| formula | theory | remark | W_sep [J/m²] |
|---|---|---|---|
| SrBi2O4 (100)/palladium monogermanide (101) | ML-r2SCAN+rVV10 | this method failed a lab check | 0.6 |
| silver (110)/indium monoselenide (0001) [P63/mmc] | ML-r2SCAN+rVV10 | this method failed a lab check | 0.6 |